1. strontium vanadium oxide Sr$_{3}$V$_{2}$O$_{6}$ in P$\bar{1}$, #2: ML-r2SCAN+U and PBEsol+U static permittivity 16.7
2. GaAc$_{3}$Si$_{12}$N$_{20}$ in P$\bar{6}$, #174: ML-DFT-r2SCAN static permittivity 13.0
3. FeGeMoO6 in P42nm: ML-PBEsol+U static permittivity 30.9
4. Ba$_{8}$Sb$_{5}$Br in I$\bar{4}$, #82: ML-r2SCAN and r2SCAN+rVV10 static permittivity 18.0
5. Cs2Ta(O2)F5 in P1: ML-r2SCAN and r2SCAN+rVV10 static permittivity 6.23
6. strontium magnesium tetrafluoride in R32, #155: ML-DFT-r2SCAN static permittivity 9.0
7. ZrZn$_{2}$Rb$_{6}$O$_{2}$F$_{10}$ in I4/mmm, #139: ML-PBEsol+U static permittivity 11.1
8. V$_{2}$Ti$_{7}$Mg$_{2}$B$_{6}$O$_{30}$ in R3, #146: ML-DFT-r2SCAN static permittivity 21.0
9. RhMo$_{2}$Ga$_{3}$Mn$_{2}$O$_{12}$ in P6$_{3}$, #173: ML-r2SCAN+U and HSE06 static permittivity 14.9
10. rubidium cobalt chromium sulfide Rb$_{2}$CoCrS$_{4}$ in Fddd, #70: ML-r2SCAN and r2SCAN+rVV10 static permittivity 9.1
11. sodium neptunium oxide NaNpO$_{3}$ in Cc, #9: ML-PBEsol+U static permittivity 18.7
12. MgBi2TeO3 in I-42d: ML-r2SCAN and r2SCAN+rVV10 static permittivity 50.1
13. C$_{6}$H$_{20}$N$_{6}$O$_{8}$Pt in P$\bar{1}$, #2: ML-r2SCAN and HSE06 static permittivity 4.25
14. bismuth tin fluoride BiSnF$_{7}$ in P2$_{1}$/c, #14: ML-DFT-r2SCAN static permittivity 11.2
15. CuMgScS3 in R3m: ML-r2SCAN and r2SCAN+rVV10 static permittivity 15.2
16. lithium barium aluminum nitride LiBaAl$_{3}$N$_{4}$ in P4$_{2}$/m, #84: ML-r2SCAN and r2SCAN+rVV10 static permittivity 15.8
17. BaBi3O4SeBr in P4/nmm: ML-DFT-r2SCAN static permittivity 56.0
18. copper manganese chloride CuMnCl$_{6}$ in P$\bar{1}$, #2: ML-r2SCAN and HSE06 static permittivity 7.4
19. silver scandium telluride AgScTe$_{2}$ in R$\bar{3}$m, #166: ML-DFT-r2SCAN static permittivity 26.8
20. Ga$_{2}$SrSe$_{2}$O$_{2}$ in Cccm, #66: ML-r2SCAN and r2SCAN+rVV10 static permittivity 9.6
21. BeGe$_{2}$Si$_{2}$O$_{7}$ in P$\bar{4}$2$_{1}$m, #113: ML-DFT-r2SCAN static permittivity 8.4
22. CaSb$_{2}$H$_{3}$O$_{6}$ in C2/m, #12: ML-r2SCAN and r2SCAN+rVV10 static permittivity 12.6
23. Cd$_{6}$Zn$_{2}$Si$_{6}$Sb$_{3}$As$_{11}$ in Fmm2, #42: ML-DFT-r2SCAN static permittivity 15.6
24. SrWO4 in I41/a: ML-DFT-r2SCAN static permittivity 8.9